# A fitted model's guesses for known or invented materials

We ran ML-r²SCAN+rVV10 on BaCoTe3 (space group P4mm, no. 99) and found that its average linear thermal expansion coefficient at 300 K is 17.5 ppm/K. We ran ML-r2SCAN meta-GGA on the interface between WIr and GaSb(110) and found that its interface energy is 1.03 J/m^2. We ran ML-HSE06 hybrid DFT on Li6TiZr2N6 (space group P-31m) and found that its predicted bandgap energy is 2.43 eV. We ran ML-r2SCAN meta-GGA on Cs2NdYTe4 (space group P2/m) (remark: without LO-TO splitting) and found that its highest-frequency Γ mode without LO–TO splitting is 163 cm⁻¹. When amorphous Hf72Al28 oxynitride with 37% N is calculated with ML-r²SCAN+rVV10 (remark: a learned potential made the glass), the dens. is 8.50 g/cm3. When Zr$_4$YLa$_3$O$_{14}$ (space group R$\bar{3}$m) is calculated with ML-r2SCAN meta-GGA, the E$_{form}$ is -3.81 eV per atom. When InZnBaLiF$_6$ (space group F$\bar{4}$3m) is calculated with ML-r2SCAN meta-GGA, the m$_h$ is 2.16 m_0. We ran ML-r2SCAN meta-GGA on CdRb$_2$CsF$_5$ (space group Immm) (at 300 kelvin) and found that its isotopically pure lattice thermal conductivity is 0.88 W/(m·K).